ML estimates for materials that may not exist (not first-principles results).

With ML-r²SCAN+rVV10 with HSE06 band edges, we obtain for P4/nmm BiOBr(001)/Pnma Sb$_2$Se$_3$(101) a valence offset (film less substrate) of -2.00 eV. With ML-r²SCAN+rVV10 with HSE06 band edges, we obtain for I4mm Pb$_2$ZrTiO$_6$(110) [perovskite (100)]/Fm$\bar{3}$m Na$_2$O(110) a valence offset (film less substrate) of 0.40 eV. Calculations on Pnma GdScO$_3$(110)/Immm Na$_2$PtO$_2$(001) with ML-r²SCAN+rVV10 with HSE06 band edges (remark: 4f levels left out) yield a valence offset (film less substrate) of -1.39 eV. With ML-r²SCAN+rVV10 with HSE06 band edges, we obtain for Pnma CaZrO3(100) on F-43m BeS(100) a valence offset (film less substrate) of -2.18 eV. With ML-r²SCAN+rVV10 with HSE06 band edges, we obtain for P-3m1 Pr2O2S(0001) on P42/nmc ZrO2(100) (remark: 4f levels left out) a valence offset (film less substrate) of 1.17 eV. With ML-r²SCAN+rVV10 with HSE06 band edges, we obtain for P4$_2$/mnm MgF$_2$(110)/R$\bar{3}$m LaSb$_5$O$_{12}$(10$\bar{1}$4) a valence offset (film less substrate) of -2.82 eV. Calculations on a tetragonal K2PtCl4(111)/PbFCl-type NdSF(001) heterostructure with ML-r²SCAN+rVV10 with HSE06 band edges (remark: 4f levels left out) yield a valence offset (film less substrate) of -0.09 eV. Calculations on Fd-3m MgAl2O4(100) on P4/nmm BiOCl(001) with ML-r²SCAN+rVV10 with HSE06 band edges yield a valence offset (film less substrate) of -0.58 eV. With ML-r²SCAN+rVV10 with HSE06 band edges, we obtain for I41/amd CaCrO4(100) on P63/mmc InSe(0001) a valence offset (film less substrate) of -2.83 eV. With ML-r²SCAN+rVV10 with HSE06 band edges, we obtain for Pm$\bar{3}$m Na$_3$OCl(110)/P$\bar{4}$3m Cu$_3$NbSe$_4$(110) a valence offset (film less substrate) of -0.44 eV. Calculations on Pnma PbBr$_2$(001)/I4$_1$/a SrMoO$_4$(101) with ML-r²SCAN+rVV10 with HSE06 band edges yield a valence offset (film less substrate) of 1.03 eV. Calculations on Pmn2$_1$ Ag$_3$PS$_4$(100)/P$\bar{6}$m2 InSe(0001) with ML-r²SCAN+rVV10 with HSE06 band edges yield a valence offset (film less substrate) of -0.06 eV. Calculations on R$\bar{3}$c Ga$_2$O$_3$(10$\bar{1}$1)/Fm$\bar{3}$m CaTe(100) with ML-r²SCAN+rVV10 with HSE06 band edges yield a valence offset (film less substrate) of -3.40 eV. With ML-r²SCAN+rVV10 with HSE06 band edges, we obtain for Fm$\bar{3}$m BaO(100)/P3$_2$21 SiO$_2$(01$\bar{1}$1) a valence offset (film less substrate) of 3.07 eV. Calculations on P63mc InN(11-20) on R-3c AlF3(10-14) with ML-r²SCAN+rVV10 with HSE06 band edges yield a valence offset (film less substrate) of 4.86 eV. With ML-r²SCAN+rVV10 with HSE06 band edges, we obtain for P6$_3$/mmc Na$_3$Sb(10$\bar{1}$1)/Pm$\bar{3}$m TlCl(100) a valence offset (film less substrate) of 1.99 eV.